crystal; symmetry; system; theory; remark; result
Rb4Mg3CdIn2Al2Te12; C2/c; -; ML-DFT-r2SCAN; -; κL (avg., isotopically pure, 300 K, r2SCAN-BTE) 0.317 W/(m K)
trigonal BaMg₂Sb₂(0001) on top of cubic Si(100), lattice match 3; -; -; ML-r2SCAN+rVV10 with HSE06 band edges; -; valence band offset of BaMg₂Sb₂ with respect to Si -0.09 eV
Ge₄₂Se₁₂Te₄₆ glass; -; -; ML-r2SCAN+D3; a learned potential made the glass; formation energy 0.02 eV atom⁻¹
AsSF; P2₁/m, No. 11; O_{F} center; ML-DFT-HSE06; further charges may be stable; acceptor ionization energy (0/-1) 1.14 eV
SrMgIn(BO₃)₂F; R3, No. 146; -; ML-DFT-r2SCAN; -; electronic dielectric constant 2.91
Sc₄N; Cmce, No. 64; (010) face; ML-r2SCAN+rVV10; -; electron work function 3.46 eV
C6H6FN3; P21/c; -; ML-r2SCAN+rVV10; -; predicted bandgap energy 3.59 eV
ruthenium (Ru); P6₃/mmc, No. 194; isolated Ge solute atom; ML-DFT-r2SCAN; -; E_sol relative to the pure solute element 0.22 eV